According to ML-DFT-r2SCAN, the Ho$_{7}$Al$_{2}$(0001) surface [P$\bar{3}$m1, No. 164] has a work function of 3.3 eV.
According to ML-DFT-r2SCAN, the Sc$_{3}$Zn$_{5}$(221) surface [Cmmm, No. 65] has a work function of 3.9 eV.